Estimated by a model fitted to DFT

ML-predicted HSE06 predicts that Mn on the Hf site next to Ti in place of one Hf atom in ferroelectric orthorhombic HfO2 (remark: shallow levels aren't counted) has a thermodynamic charge transition level (-2/-3) from the valence band of 4.07 eV.